Values estimated by a neural network for materials that may not exist (not simulated directly):

At the ML-DFT (r2SCAN) level, MgHfAl2 intermetallic in R-3m shows an Im ε_inter at ħω = 1 eV of 33.0.
According to ML-DFT (r2SCAN), Y3Sn3MnAl2 intermetallic in P-62m has an Im ε_inter at ħω = 1 eV of 28.8.